# Estimates from a network trained on simulations for known or invented materials (not calculations)

With ML-r2SCAN+rVV10 with HSE06 band edges, we obtain for CoAl(110) on Zr-ended SrZrO3(101) (orthorhombic perovskite structure) an electron barrier of 2.04 eV.
With ML-r2SCAN+rVV10, we obtain for monoclinic BiScO3 (010) on cubic BaSnO3 (100), fit 3 (remark: this method failed a lab check) a work of separation of 1.94 J/m².
Calculations on Bi (0001) in contact with BeAl2O4 (101) with ML-r2SCAN+rVV10 with HSE06 band edges yield an electron barrier of 4.97 eV.
With ML-hybrid DFT (HSE06), we obtain for Sc5ZnCdAgS10 [P-1, no. 2] an estimated band gap of 2.05 eV.
With ML-r2SCAN+rVV10 with HSE06 band edges, we obtain for a nitrogen substitutional on sulfur (N_S) in LiCuMgSiS4 [I-4, no. 82] (remark: further charges may be stable) a transition level above valence band (0/-1) of 1.26 eV.
Calculations on the In0.625Al0.25Ga0.125As/GaAs0.375P0.25Sb0.375 heterojunction, strained to GaAs (001) with ML-HSE06+SOC (remark: this method failed a lab check) yield a hole barrier from the first layer into the second of -0.35 eV.
With ML-r2SCAN and r2SCAN+rVV10, we obtain for Rb2NaLiCdHgS4 [I-4m2] a static dielectric constant of 10.5.
With ML-r2SCAN+rVV10, we obtain for Rb6Gd18Te14N6O7 [P-1, no. 2] (at 300 K) an isotopically pure lattice thermal conductivity of 1.19 W/(m K).
With ML-hybrid DFT (HSE06), we obtain for the (11-3) surface of Na4Sc15Cr5S32 [P1, no. 1] (from the bulk band edges) an ionization energy of 6.20 eV.
With ML-r2SCAN+rVV10, we obtain for Lu2TeS2 [P-3m1] (at 300 K) an isotopically pure lattice thermal conductivity of 4.5 W/(m K).
With ML-hybrid DFT (HSE06), we obtain for Rb3K3PbBr8 [R-3m, no. 166] an estimated band gap of 4.78 eV.
Calculations on double-layer Ta3TeBr7 with ML-r2SCAN+rVV10 (remark: this method failed a lab check) yield a work of separation of 0.251 J/m².
With ML-RPBE, we obtain for the (100) surface of Pt2Te3 [C2/m] an adsorption energy of H by RPBE of 0.41 eV.
With ML-r2SCAN+rVV10, we obtain for the As (01-12)/monolayer phosphorene contact a unrelaxed work of separation of 0.39 J/m².
With ML-DFT (r2SCAN), we obtain for the (100) surface of LaRu2Te2B [P4/mmm, no. 123] a work function of 4.15 eV.
Calculations on VSi2 on 3C-SiC(001) with ML-DFT (r2SCAN) yield an interface energy of 2.66 J/m².
With ML-r2SCAN+rVV10, we obtain for chalcopyrite CuAlTe2 (001) on cubic SrF2 (111) (remark: this method failed a lab check) a work of separation of 0.16 J/m².
With ML-r2SCAN+rVV10, we obtain for Y(0001) on W5Si3(101) (W5Si3 structure) (remark: this method failed a lab check) a work of separation of 3.57 J/m².
With an ML model of a dielectric-dependent hybrid+SOC, we obtain for the Sr0.5Ba0.5TiO3/LaY0.75Al0.25O3 heterojunction, strained to NdScO3 (001) (remark: this method failed a lab check) an electron barrier from the first layer into the second of 3.14 eV.
With ML-r2SCANh, we obtain for Sr7MnRh8Te8O48 [C2, no. 5] (remark: without LO-TO splitting) a highest zone-center phonon frequency of 734 cm-1.
With ML-r2SCAN, quasi-harmonic to first order, we obtain for HfTaN2 [R-3m, no. 166] a mean linear thermal expansion at 300 K by r2SCAN of 6.9 10⁻⁶/K.
With ML-DFT (r2SCAN), we obtain for the (010) surface of Be2BO2(BO3) [Ima2, no. 46] an ionization energy of 7.24 eV.
Calculations on amorphous Si0.84Sc0.16OxNy (N/(N+O) = 0.11) with ML-DFT (r2SCAN) (remark: a learned potential made the glass) yield an estimated gap with tail states of 3.69 eV.
Calculations on amorphous Ti0.56Si0.38Al0.06O1.97 with ML-DFT (r2SCAN) (remark: a learned potential made the glass) yield a formation energy of -2.95 eV/atom.
Calculations on Cu8Cr7TcO16 [P1, no. 1] with ML-DFT (r2SCAN) yield a shear modulus of 48.4 GPa.
Calculations on a lanthanum substitutional on calcium (La_Ca) in BaCaSbF [P4/nmm, no. 129] with ML-DD-RSH-CAM (remark: further charges may be stable) yield a transition level above valence band (+1/0) of 1.90 eV.
With ML-DFT (r2SCAN), we obtain for NaScHfSe4 [C2/m] (remark: without LO-TO splitting) a highest zone-center phonon frequency of 267 cm-1.
With ML-DFT (r2SCAN), we obtain for a single phosphorus impurity atom in fcc copper a heat of solution from its element of 0.19 eV.
With ML-DFT (r2SCAN), we obtain for Ca5Cu(SeO3)4Cl4 [C2/c, no. 15] a hole mass of 25.6 m_e.
With ML-r2SCAN+rVV10, we obtain for amorphous Ge16Sb18Se66 (remark: a learned potential made the glass) a density of 4.62 g/cm³.
Calculations on CsLi4Be3H4N5 [Cc, no. 9] with ML-DFT (r2SCAN) yield a bulk modulus of 50.2 GPa.
With ML-r2SCAN+rVV10, we obtain for In3AsSe3 [Pmn21, no. 31] a mean electron effective mass of 0.115 m_e.